The following values are all machine-learning estimates of the named functional's results, rather than calculations or measurements. Some random noise has been added.

With the surrogate r2SCAN+rVV10 functional, the relaxed separation energy per unit area for V₂C(110) (ζ-Fe2N type) coated with CuAu(101), with 9.6e14 atoms/cm² of nitrogen at the boundary (remark: this method has passed no lab check, and failed one on pairs that react) works out to 1.4 J m⁻².
Q: What is the surrogate r²SCAN relaxed separation work (lower of the values for leaving the impurity on the film or on the substrate) for TaN-terminated Ta₂N(-12-11) (ε-Fe2N type) coated with Li(110), with 9.8e14 chlorine atoms per square centimetre at the boundary (remark: not checked against measurements)? A: 0.9 J m⁻².
Going by surrogate r²SCAN, the work of separation (relaxed, with the impurity staying on whichever surface gives the lower energy) for the Pt(111)/WO₃(001) (monoclinic tungsten trioxide type) stack with hydrogen impurities at 2.8e14 cm⁻² between the layers (remark: not checked against measurements) should be 0.3 J m⁻².
For In(101) deposited over an amount of sulfur equivalent to 0.25 ML on Nb-terminated NbB₂(0001) (aluminium diboride type) (remark: not checked against measurements), we find the surrogate r²SCAN work of separation (relaxed separated slabs minus the joined interface, per unit area, with the impurity on its preferred side) to be about 2.0 J m⁻².
Estimated work of separation after relaxation for an interface holding aluminum at a dose of 6.4e14 cm^-2 between Na(110) and B-terminated ZrB₂(0001) (aluminium diboride type) (remark: not checked against measurements) (surrogate r²SCAN): 1.5 J m⁻².
With exchange and correlation described by surrogate r²SCAN, the relaxed film-substrate work of separation for the Au(001)/CaWO₄(001) (scheelite type) interface with carbon at a coverage of 0.62 ML (remark: not checked against measurements) is 0.03 J m⁻².
The surrogate r2SCAN+rVV10 data give the relaxed film-substrate work of separation for the Rh(001)/HfO₂(100) (polar orthorhombic hafnia structure) interface after the addition of 1.2e15 atoms/cm² of boron (remark: this method failed a lab check: a work of adhesion's change between two substrates) as 2.1 J m⁻².
The surrogate r²SCAN number for the interfacial work of separation (both surfaces relaxed, impurity retained by the one that binds it more strongly) of Ag(111) on ZrO2-terminated BaZrO₃(001) (cubic perovskite type) with an amount of carbon equivalent to 0.83 ML trapped beneath the film (remark: not checked against measurements) is about 0.4 J m⁻².
Surrogate r²SCAN puts the work of separation (relaxed, with the impurity staying on whichever surface gives the lower energy) for the CuZn(110)/Zr-terminated Zr₂SnC(0001) (211 MAX type) interface with zirconium at an areal density of 9.2 nm^-2 (remark: not checked against measurements) at about 3.08 J m⁻².
The surrogate r2SCAN+rVV10 data give the relaxed separation work (lower of the values for leaving the impurity on the film or on the substrate) for an overlayer of Ir(111) on ZrO₂(111) (baddeleyite structure) with nitrogen at an areal density of 2.0 nm^-2 at the buried interface (remark: this method failed a lab check: a work of adhesion's change between two substrates) as about 1.16 J m⁻².
The surrogate r2SCAN+rVV10 work of adhesion (energy per area to part the interface into relaxed surfaces, leaving the impurity where the energy is lower) for Pt(001) on Y₂Si₂O₇(110) (thortveitite type) with a sheet density of 7.6e14 fluorine atoms per cm² where the two meet (remark: this method failed a lab check: a work of adhesion's change between two substrates) is 1.4 J m⁻².
The surrogate r²SCAN result for the separation energy per unit area (after relaxation, impurity kept on the side that minimizes the energy) of K(110) in contact with TiAl-terminated Ti₃AlC(001) (antiperovskite type) across an interface containing 1.43 ML of fluorine (remark: not checked against measurements) is 0.4 J m⁻².
In this work, the work of separation for In(101) on N-terminated TaN(0001) (tungsten carbide structure) with 4.5e14 atoms/cm² of chlorine trapped beneath the film (remark: not checked against measurements) at the surrogate r²SCAN level is 1.1 J m⁻².
The surrogate r2SCAN+rVV10 number for the relaxed work of separation of Cu(001) on C-terminated WC(0001) (tungsten carbide type) with 3.9 chlorine atoms per square nanometre trapped beneath the film (remark: this method has passed no lab check, and failed one on pairs that react) is 2.0 J m⁻².
Entry for the Pt(001)-on-Li₂O(110) (antifluorite type) interface carrying nitrogen at an areal density of 4.5 nm^-2 (remark: this method failed a lab check: a work of adhesion's change between two substrates): surrogate r2SCAN+rVV10 work of adhesion (energy per area to part the interface into relaxed surfaces, leaving the impurity where the energy is lower) = 1.2 J m⁻².
